Output of a DFT surrogate for real and hypothetical materials (not calculations).

Calculations on Y3U2PaTiTlO15 [I4/mmm] (at 300 K) with ML-DFT-r2SCAN yield a median lifetime of the phonons responsible for heat conduction of 4 ps.
Calculations on tetragonal Cu2MnGeS4 [I-42m] (at a temperature of 300 K) with ML-DFT-r2SCAN yield a median lifetime of the phonons responsible for heat conduction of 44 ps.
Calculations on rhombohedral Mn3SeO6 [R-3] (at a temperature of 300 K) with ML-r²SCAN+U yield a median lifetime of the phonons responsible for heat conduction of 9 ps.
Calculations on triclinic ZrHSCl [P1] (at a temperature of 300 K) with ML-r²SCAN+rVV10 yield a median lifetime of the phonons responsible for heat conduction of 13 ps.
Calculations on orthorhombic La2CrSbO7 [Imma] (at a temperature of 300 K) with ML-r²SCAN+U yield a median lifetime of the phonons responsible for heat conduction of 10 ps.
Calculations on rhombohedral Mg3Al2SeTe5 [R3] (at a temperature of 300 K) with ML-DFT-r2SCAN yield a median lifetime of the phonons responsible for heat conduction of 47 ps.
Calculations on CsRbCd2Cl6 [P1] (at 300 K) with ML-r²SCAN+rVV10 yield a median lifetime of the phonons responsible for heat conduction of 5 ps.
With ML-DFT-r2SCAN, we obtain for orthorhombic CuIn14AlO16 [Pmmm] (at a temperature of 300 K) a median lifetime of the phonons responsible for heat conduction of 33 ps.
Calculations on LaCo3Sc4O12 [Im-3] (at 300 K) with ML-r²SCAN+U yield a median lifetime of the phonons responsible for heat conduction of 16 ps.
Calculations on cubic Lu2Pb2O7 [Fd-3m] (at a temperature of 300 K) with ML-DFT-r2SCAN yield a median lifetime of the phonons responsible for heat conduction of 10 ps.
Calculations on trigonal BaMn(PO4)2 [P-3] (at a temperature of 300 K) with ML-r²SCAN+U yield a median lifetime of the phonons responsible for heat conduction of 5 ps.
With ML-r²SCAN+U, we obtain for monoclinic LiMn4O2F7 [P21/c] (at a temperature of 300 K) a median lifetime of the phonons responsible for heat conduction of 5 ps.
With ML-DFT-r2SCAN, we obtain for trigonal SrBiTaO6 [P-31c] (at a temperature of 300 K) a median lifetime of the phonons responsible for heat conduction of 11 ps.
With ML-r²SCAN+rVV10, we obtain for monoclinic Ga2AlSe3 [C2/m] (at a temperature of 300 K) a median lifetime of the phonons responsible for heat conduction of 32 ps.
With ML-r²SCAN+rVV10, we obtain for Sr3CaO4 [Cmmm] (at 300 K) a median lifetime of the phonons responsible for heat conduction of 18 ps.
With ML-r²SCAN+U+rVV10, we obtain for rhombohedral Co3TcO8 [R-3m] (at a temperature of 300 K) a median lifetime of the phonons responsible for heat conduction of 19 ps.